{"compound": "Pd7ZrSb2", "space_group": "I4/mmm", "method": "ML-DFT-r2SCAN", "states at Fermi level [per eV per atom]": 0.307}